Machine-learning estimates, not calculations

IrO2 (100) [P42/mnm] on an AlGaN2 (110) [Pmc21] [wurtzite (10-10)] substrate was studied in surrogate r²SCAN+rVV10 (remark: this method failed a lab check: work of separation), where its work of interfacial separation equals 1.83 J/m2.
Within surrogate r²SCAN+rVV10, ZrRh3 (100) [Pm-3m] on a PdS (001) [P42/m] substrate (remark: this method failed a lab check: work of separation) is found to have a work of interfacial separation of 3.25 J/m2.
Within surrogate r²SCAN+rVV10, BiTaO4 (010) [Pnna] on a ZrS3 (001) [P21/m] substrate is found to have a work of interfacial separation of 0.26 J/m2.
Within surrogate r²SCAN+rVV10, ScNi2 (100) [Fd-3m] on a Hf (0001) [P63/mmc] substrate is found to have a work of interfacial separation of 4.03 J/m2.
Within surrogate r²SCAN+rVV10, Fm-3m Ac(100) on F-43m GaSb(100) (remark: this method failed a lab check: work of separation) is found to have a work of interfacial separation of 2.21 J/m2.
Within surrogate r²SCAN+rVV10, NbN (10-10) [P-6m2] on an InF3 (0001) [R-3c] substrate (remark: this method failed a lab check: work of separation) is found to have a work of interfacial separation of 0.85 J/m2.
Pb(111) on MoB2(10−14) (rhombohedral MoB2 structure) was studied in surrogate r²SCAN+rVV10 (remark: this method has passed no lab check, and failed one on pairs that react), where its work of separation (WoS) equals 1.74 J/m2.
Within surrogate r²SCAN+rVV10, NaI (110) [Fm-3m] on a ZnGeP2 (110) [I-42d] substrate is found to have a work of interfacial separation of 0.33 J/m2.
Pnma HfSi(210) on P21/c TaON(100) was studied in surrogate r²SCAN+rVV10 (remark: this method failed a lab check: work of separation), where its work of interfacial separation equals 1.89 J/m2.
AcH2 (111) [Fm-3m] on a WN (10-10) [P-6m2] substrate was studied in surrogate r²SCAN+rVV10, where its work of interfacial separation equals 2.25 J/m2.
Al (111) on MgWO4 (−111) was studied in surrogate r²SCAN+rVV10 (remark: this method failed a lab check: a work of adhesion's change between two substrates), where its work of separation (WoS) equals 0.9 J/m2.
Within surrogate r²SCAN+rVV10, Cmcm LaRh(001) on Pnma P2O5(100) (remark: this method failed a lab check: work of separation) is found to have a work of interfacial separation of 0.68 J/m2.
SrN2O6 (100) [Pa-3] on an AlInP2 (001) [P-4m2] [zincblende (100)] substrate was studied in surrogate r²SCAN+rVV10, where its work of interfacial separation equals 0.34 J/m2.
CuPd (110) on SrO (001) was studied in surrogate r²SCAN+rVV10 (remark: this method failed a lab check: a work of adhesion's change between two substrates), where its work of separation (WoS) equals 1.12 J/m2.
Within surrogate r²SCAN+rVV10, Pt2Ge3 (100) [Pnma] on an AgGaTe2 (101) [I-42d] substrate (remark: this method failed a lab check: work of separation) is found to have a work of interfacial separation of 1.43 J/m2.
Within surrogate r²SCAN+rVV10, Mg2Sn (110) [Fm-3m] on a CuInSe2 (110) [I-42d] substrate is found to have a work of interfacial separation of 0.86 J/m2.
Immm V3B4(110) on Cmce Ga(001) was studied in surrogate r²SCAN+rVV10, where its work of interfacial separation equals 2.64 J/m2.
FeNi3 (111) [Pm-3m] on a TaO2 (100) [P42/mnm] substrate was studied in surrogate r²SCAN+rVV10, where its work of interfacial separation equals 1.92 J/m2.
Within surrogate r²SCAN+rVV10, P63/mmc AuSn(10-11) on Pm-3m YZn(110) is found to have a work of interfacial separation of 2.49 J/m2.
Within surrogate r²SCAN+rVV10, PdSi (011) [Pnma] on a ZrW2 (100) [Fd-3m] substrate is found to have a work of interfacial separation of 4.52 J/m2.
Co2MnSi (110) [Fm-3m] on a Ni (100) [Fm-3m] substrate was studied in surrogate r²SCAN+rVV10, where its work of interfacial separation equals 4.39 J/m2.
Within surrogate r²SCAN+rVV10, P63/mmc MnSb(10-10) on Fd-3m Ge(100) (remark: this method failed a lab check: work of separation) is found to have a work of interfacial separation of 1.59 J/m2.
Within surrogate r²SCAN+rVV10, LaRu2 (111) [Fd-3m] on a Zr (0001) [P63/mmc] substrate is found to have a work of interfacial separation of 2.84 J/m2.
Fd-3m ScNi2(111) on P42/mnm TaO2(100) was studied in surrogate r²SCAN+rVV10, where its work of interfacial separation equals 2.61 J/m2.